Estimated by a model fitted to DFT

| Formula | Method | Work per unit area to separate the interface into two free surfaces [J/m²] |
|---|---|---|
| hexagonal close-packed Lu(0001) deposited on tetragonal Ti$_{2}$N(111) | estimated r2SCAN+rVV10 | 3.16 |